According to an ML model of a dielectric-dependent hybrid+SOC, NaTaO3/Ba0.5Pb0.5TiO3 on SrHf0.25Ti0.75O3(001) (remark: this method failed a lab check) has a CBO (Ba0.5Pb0.5TiO3 relative to NaTaO3) of -0.57 eV.
At the ML-HSE06+SOC level, the ZnSe/In0.3125Al0.1875Ga0.5P heterojunction (substrate: GaAs(001)) (remark: this method failed a lab check) shows a CBO (In0.3125Al0.1875Ga0.5P relative to ZnSe) of 0.18 eV.
According to ML-r2SCAN+rVV10, the (021) surface of intermetallic RaSn [Cmcm] has a work function of 2.19 eV.
According to ML-r2SCAN meta-GGA, Ta0.87Bi0.09Ca0.04O2.35 glass (remark: a learned potential made the glass) has a static relative permittivity ε_r of 19.9.
At the ML-r2SCAN+rVV10 with HSE06 band edges level, R3m MoS2(0001) on F-43m InP(100), fit 4 shows a VBO (MoS2 relative to InP) of -0.54 eV.
According to ML-r2SCAN meta-GGA, the neutral V_Rh defect in Y4FeSi8Ru3Rh4 [P1] (Rh-rich) has a defect formation energy of 2.45 eV.
At the ML-r2SCAN, quasi-harmonic to first order level, calcium iridium silicide (CaIrSi3) [I4mm] shows a r²SCAN orientation-averaged coefficient of linear thermal expansion at 300 K of 10.1 ×10⁻⁶ K⁻¹.
According to ML-r2SCAN+rVV10 with HSE06 band edges, hexagonal LiPd(10-11)/trigonal SiO2(10-10) (remark: this method failed a lab check) has an n-type Schottky barrier height of 3.00 eV.
According to ML-r2SCAN meta-GGA, lithium mercury gallium sulfide (LiHg2GaS4) [Cm] has a hole mass of 0.88 m₀.
According to ML-r2SCAN+rVV10, amorphous Ti84Ga16 oxide (remark: a learned potential made the glass) has a mass density of 4.08 g/cm³.
At the ML-HSE06 hybrid DFT level, aluminum tungsten telluride (AlW4Te8) [F-43m] shows an estimated electronic band gap of 0.65 eV.
According to ML-r2SCAN with HSE06's shift, Hf0.45Zr0.37Ca0.18O1.82 glass (remark: a learned potential made the glass; this method failed a lab check) has an estimated E_g (Tauc) of 5.33 eV.
According to ML-r2SCAN+rVV10, monolayer MoSSe (Se side down) on RhTe2 has an unrelaxed separation energy per unit area of 0.32 J m-2.
At the ML-r2SCAN with HSE06 band edges level, the V_Se defect in SiSe2 [Pm] (remark: further charges may be stable) shows a (1+/0) level relative to the valence band maximum of 0.30 eV.
According to ML-r2SCAN meta-GGA, NbSn2 on Si(111), with segregated Ag has an interface energy of 0.99 J m-2.
At the ML-r2SCAN+rVV10 level, the VS2–1L-h-BN interface shows an unrelaxed separation energy per unit area of 0.29 J m-2.
According to ML-r2SCAN meta-GGA, KMoIr2O5F2 [P222] has an electron-phonon resistivity at 300 K of 42.0 μΩ cm.
According to ML-r2SCAN+rVV10 with HSE06 band edges, the cubic Y2Ti2O7(110)/tetragonal MgF2(101) heterointerface, fit 2 has a VBO (Y2Ti2O7 relative to MgF2) of 2.59 eV.
According to ML-r2SCAN meta-GGA, Ni0.61W0.17B0.22 glass (remark: a learned potential made the glass) has a formation energy of -0.03 eV/atom.
According to ML-r2SCAN meta-GGA, intermetallic Ti2MoZn [Fm-3m] has an E_f of -0.17 eV/atom.
According to ML-GW (G₀W₀@HSE06), rubidium zirconium molybdenum sulfide (Rb10Zr4MoS16) [Cm] has an estimated electronic band gap of 2.33 eV.
According to ML-r2SCAN meta-GGA, the (101) surface of ordered Cs1.5Rb0.5PbSi [I-4c2] has a specific surface energy of 0.20 J m-2.
At the ML-r2SCAN meta-GGA level, the (203) surface of Th3PaC4 [Cm] shows a specific surface energy of 1.10 J m-2.
According to ML-r2SCAN meta-GGA, the (100) surface of Pb2AlSbO6 [Imm2] has an E_vac − E_VBM of 6.07 eV.
At the ML-r2SCAN+rVV10 level, Cs2LuYSi2S8 [P21] shows a mean κ_lat at 300 K with no phonon–isotope scattering (r2SCAN phonon BTE) of 0.80 W/(m·K).
According to ML-r2SCAN meta-GGA, La4Zr4MnFePt4 [P-6m2] has a plasma frequency ω_p of 2.31 eV.
According to ML-r2SCAN+rVV10 with HSE06 band edges, the cubic PbTe(100)/tetragonal PtS(112) heterointerface, fit 2 has a VBO (PbTe relative to PtS) of 0.26 eV.
At the ML-r2SCAN meta-GGA level, the (01-11) surface of TiSi3O8 [P3221] shows a specific surface energy of 1.26 J m-2.
According to ML-r2SCAN meta-GGA, the dilute limit of Co doping in 3C-Ag has an impurity solution energy relative to its pure element of 1.19 eV.
According to ML-r2SCAN meta-GGA, the neutral V_Sb defect in iron cobalt antimonide (FeCo3Sb12) [R-3] (Sb-rich) has a defect formation energy of 2.25 eV.
At the ML-optB86b-vdW level, lanthanum scandium tin oxide (LaSc3Sn4O14) [Pmmn] shows an E_f of -2.69 eV/atom.
According to ML-r2SCAN+rVV10 with HSE06 band edges, the BaF2(110) (fluorite type)–TiN(001) interface has an n-type Schottky barrier height of 1.92 eV.